Approximate values from a learned model for possibly hypothetical materials (not first-principles results)

With ML-r2SCAN+U, we obtain for Cd<sub>5</sub>V<sub>6</sub>O<sub>10</sub>F<sub>2</sub> (space group P4/mmm) a shear elastic modulus of 55 GPa. Calculations on Cmc21 SrBi2Ta2O9(100) on R-3m Ba3P2O8(0001) with ML-r2SCAN+rVV10 with HSE06 band edges yield a valence band discontinuity ΔE<sub>v</sub> (positive if higher in SrBi<sub>2</sub>Ta<sub>2</sub>O<sub>9</sub>) of -1.3 eV. With ML-r2SCAN with HSE06 band edges, we obtain for an O vacancy (VO) in BaHfTiGe<sub>3</sub>O<sub>11</sub> (space group Cmmm) (Δμ at the growth limit of lowest defect ΔH<sub>f</sub>) (remark: further charges may be stable) a defect formation enthalpy with the Fermi energy at midgap of -0.1 eV. With ML-PBEsol + spin-orbit coupling, we obtain for Zr<sub>5</sub>RhSn<sub>3</sub> (space group P6<sub>3</sub>/mcm) a room-temperature resistivity of 99 μΩ-cm.